Surrogate-model predictions

When Pnma Nb2C(100) on P4bm Ba2TiSi2O8(110) is calculated with ML-predicted r²SCAN+rVV10 (remark: this method failed a lab check: work of separation), the work of separation W<sub>sep</sub> is 2.42 J/m².
When TiSi<sub>2</sub>(010) [Fddd] on top of BaZnF<sub>4</sub>(010) is calculated with ML-predicted r²SCAN+rVV10 (remark: this method failed a lab check: work of separation), the work of separation W<sub>sep</sub> is 0.7 J/m².
When Li<sub>2</sub>CN<sub>2</sub>(101) on top of MgF<sub>2</sub>(101) is calculated with ML-predicted r²SCAN+rVV10, the work of separation W<sub>sep</sub> is 0.77 J/m².
When PtTe<sub>2</sub>(0001) on top of K<sub>2</sub>PtS<sub>2</sub>(011) is calculated with ML-predicted r²SCAN+rVV10 (remark: this method failed a lab check: work of separation), the work of separation W<sub>sep</sub> is 0.36 J/m².
We ran ML-predicted r²SCAN+rVV10 on AcH<sub>2</sub>(111) on top of BiPO<sub>4</sub>(0001) (remark: this method failed a lab check: work of separation) and found that its work of separation W<sub>sep</sub> is 1.81 J/m².
We ran ML-predicted r²SCAN+rVV10 on PtIn<sub>2</sub>(111) on top of Ge(111) (remark: this method failed a lab check: work of separation) and found that its work of separation W<sub>sep</sub> is 1.66 J/m².
When V<sub>6</sub>Si<sub>5</sub>(011) on top of TaRu(101) is calculated with ML-predicted r²SCAN+rVV10, the work of separation W<sub>sep</sub> is 4.03 J/m².
We ran ML-predicted r²SCAN+rVV10 on bcc W(110) on top of Pd<sub>4</sub>S(100) and found that its work of separation W<sub>sep</sub> is 4.97 J/m².
We ran ML-predicted r²SCAN+rVV10 on WC(10-10) on top of Mo<sub>2</sub>C(101) and found that its work of separation W<sub>sep</sub> is 4.91 J/m².
We ran ML-predicted r²SCAN+rVV10 on Pnma ZrGe(010) on Ibam Ba2ZnSb2(010) (remark: this method failed a lab check: work of separation) and found that its work of separation W<sub>sep</sub> is 0.9 J/m².
We ran ML-predicted r²SCAN+rVV10 on AlTi<sub>4</sub>N<sub>3</sub>(0001) on top of MgCl<sub>2</sub>(0001) (remark: this method failed a lab check: work of separation) and found that its work of separation W<sub>sep</sub> is 0.19 J/m².
When PtIn<sub>2</sub>(111) on top of V(110) is calculated with ML-predicted r²SCAN+rVV10, the work of separation W<sub>sep</sub> is 2.85 J/m².
When Ca(110) on top of Ga<sub>2</sub>Se<sub>3</sub>(010) is calculated with ML-predicted r²SCAN+rVV10 (remark: this method failed a lab check: work of separation), the work of separation W<sub>sep</sub> is 2.19 J/m².
When Mo<sub>2</sub>C(101) on top of Sm<sub>2</sub>O<sub>2</sub>S(0001) is calculated with ML-predicted r²SCAN+rVV10 (remark: this method failed a lab check: work of separation), the work of separation W<sub>sep</sub> is 2.14 J/m².
When CoAl(110) on top of TlInS<sub>2</sub>(0001) is calculated with ML-predicted r²SCAN+rVV10 (remark: this method failed a lab check: work of separation), the work of separation W<sub>sep</sub> is 0.74 J/m².
When Sn(100) on ThO2(110) (fluorite structure) is calculated with ML-predicted r²SCAN+rVV10 (remark: this method failed a lab check: a work of adhesion's change between two substrates), the work of separation W<sub>sep</sub> is 0.62 J/m².
When Mo<sub>5</sub>Si<sub>3</sub>(100) on top of WP<sub>2</sub>(010) is calculated with ML-predicted r²SCAN+rVV10, the work of separation W<sub>sep</sub> is 3.55 J/m².
When Cu<sub>3</sub>Sn(001) on top of Rh(111) is calculated with ML-predicted r²SCAN+rVV10, the work of separation W<sub>sep</sub> is 3.27 J/m².
When Sr(0001) on top of PdGe(011) is calculated with ML-predicted r²SCAN+rVV10, the work of separation W<sub>sep</sub> is 2.17 J/m².
We ran ML-predicted r²SCAN+rVV10 on a Ba(110) coating on KTaO<sub>3</sub>(110) (remark: this method failed a lab check: a work of adhesion's change between two substrates) and found that its work of separation W<sub>sep</sub> is 1.25 J/m².
We ran ML-predicted r²SCAN+rVV10 on TmMg(100) on top of ZnO(10-10) (remark: this method failed a lab check: work of separation) and found that its work of separation W<sub>sep</sub> is 2.9 J/m².
We ran ML-predicted r²SCAN+rVV10 on Fm-3m PrH2(110) on P6422 TaSi2(10-10) and found that its work of separation W<sub>sep</sub> is 2.38 J/m².
When an Os(0001) coating on HfSi<sub>2</sub>(101) is calculated with ML-predicted r²SCAN+rVV10 (remark: this method has passed no lab check, and failed one on pairs that react), the work of separation W<sub>sep</sub> is 3.97 J/m².
When Pm-3n Mo3Si(100) on Pm-3n W(110) is calculated with ML-predicted r²SCAN+rVV10, the work of separation W<sub>sep</sub> is 5.7 J/m².